Properties predicted by machine learning (not simulated directly)

Calculations on KGd2As2O4 [No. 53] with ML-r2SCAN (remark: without LO-TO splitting) yield a maximum zone-center phonon frequency (no LO-TO splitting) of 717 cm-1. Calculations on GaSb(001) contacted by TaCr2 with ML-r2SCAN with HSE06 band edges (remark: this method failed a lab check) yield a φBn of 0.45 eV. With ML-r2SCAN, we obtain for largely disordered ScTa on amorphous HfO2 (remark: a learned potential made the glass; this method failed a lab check) an effective work function (EWF) of 3.50 eV. Calculations on MgGa4S7 [Pmn21] with ML-HSE06 with spin-orbit coupling yield a predicted energy band gap of 3.55 eV. Calculations on SbHS4 [No. 2] with ML-HSE06 yield a predicted energy band gap of 2.49 eV. Calculations on a film of YTaO4 on 4H-SiC with ML-r2SCAN with hybrid band edges (remark: a learned potential made the glass; this method failed a lab check) yield an electron injection barrier of 0.25 eV. With ML-r2SCAN+rVV10, we obtain for TaNbCu2SeS4 [R-3m] a predicted energy band gap of 0.00 eV. With ML-r2SCAN+rVV10, we obtain for amorphous Ge35Si30Se35 (remark: a learned potential made the glass) a Young's modulus E of 52.3 GPa. Calculations on Ba3As2O8(0001) [R-3m]/Ge(111) [Fd-3m] with ML-r2SCAN+rVV10 with HSE06 band edges yield a valence band step from the substrate to the film of -1.73 eV. With ML-RPBE, we obtain for Y3Mo6C8 (11-21) [No. 162] a DFT-RPBE adsorption energy E_ads of H of -0.78 eV. With ML-r2SCAN+U, we obtain for Zn4NiO5 [P3m1] (remark: without LO-TO splitting) a maximum zone-center phonon frequency (no LO-TO splitting) of 595 cm-1. With ML-HSE06, we obtain for YAgAt [No. 186] a predicted energy band gap of 0.00 eV. With ML-r2SCAN, we obtain for K2Zn3SnP4 [No. 8] (temperature: 300) an isotopically pure average lattice thermal conductivity at room temperature (r2SCAN, BTE) of 2.16 W/mK. Calculations on Fe67B17Co11Ge5 glass with ML-r2SCAN (remark: a learned potential made the glass) yield a per-atom formation energy of 0.03 eV/atom. With an ML model of the study of adsorption in HSE06 (starting from r2SCAN's structures), we obtain for Sc6MgPd5 (101) [No. 71] a HSE06 ΔE_ads(H) of -0.88 eV. With ML-r2SCAN+rVV10, we obtain for C15H18Br2O4S [No. 2] a predicted energy band gap of 3.76 eV. With ML-r2SCAN+rVV10, we obtain for the In(101)/Al2SiO5(101) interface (remark: this method failed a lab check) an ideal work of separation (W_sep) of 0.45 J/m². With ML-r2SCAN, we obtain for ZrRhPd (010) [No. 8] a surface formation energy of 1.93 J/m². Calculations on Ag4PSO8 [Pccn] with ML-r2SCAN+U yield a valence-band hole effective mass of 3.23 m_e. Calculations on VNiPt (100) [No. 44] with ML-r2SCAN yield a workfunction of 4.85 eV. Calculations on Li on Sr's site in Sr2LiBiS4 [Fmm2] with ML-r2SCAN with HSE06 band edges (remark: further charges may be stable) yield a charge-state transition level (0/−1) referenced to the VBM of 0.09 eV. Calculations on Sn(100) [I41/amd] on top of ZrO2(100) [P42/nmc] with ML-r2SCAN+rVV10 (remark: this method failed a lab check) yield a separation work of 0.68 J/m². With ML-HSE06, we obtain for a substitutional Sr impurity at the Ag site in AgScS2 [No. 166] (remark: further charges may be stable) a charge-state transition level (+1/0) referenced to the VBM of 2.20 eV. With ML-r2SCAN+rVV10, we obtain for CuGaO2(01-12) [R-3m] on top of PtSi(100) [Pnma], lattice match 2 (remark: this method failed a lab check) a separation work of 1.61 J/m². Calculations on the Os(0001)/1L PbI2 contact with ML-r2SCAN+rVV10 yield a rigid work of separation of 0.61 J/m². With ML-HSE06, we obtain for a substitutional N impurity at the O site in CaAu2O4 [No. 88] (remark: further charges may be stable) a charge-state transition level (0/−1) referenced to the VBM of 2.58 eV. With ML-r2SCAN, we obtain for Zr66Cu34 glass (remark: a learned potential made the glass) a per-atom formation energy of 0.00 eV/atom. With ML-r2SCAN, we obtain for Mg6Ga2O9 [No. 14] a valence-band hole effective mass of 4.2 m_e. Calculations on RbNiO (110) [No. 139] (from the bulk band edges) with ML-r2SCAN yield an ionization energy of 2.35 eV. With ML-r2SCAN with HSE06 band edges, we obtain for HfSn on ZnS(110) (remark: this method failed a lab check) a φBn of 1.12 eV. With ML-r2SCAN, we obtain for Y4MgCu12Ni2Pd9 [P4/mmm] a predicted energy band gap of 0.00 eV. With ML-r2SCAN+rVV10, we obtain for ReF7 [P-1] a predicted energy band gap of 2.99 eV.